Machine-learning estimates (not calculations)

ML-r2SCAN predicts that hexagonal LaNiGa (#189) has a room-temperature resistivity of 93 μΩ-cm.
ML-PBEsol gives cubic Pt3Cu (#221) a room-temperature resistivity of 10.3 μΩ-cm.
ML-PBEsol predicts that tetragonal NiCo2B2 (#139) has a room-temperature resistivity of 11.7 μΩ-cm.
ML-r2SCAN predicts that tetragonal Ti4Pt2C3 (#123) has a room-temperature resistivity of 30.0 μΩ-cm.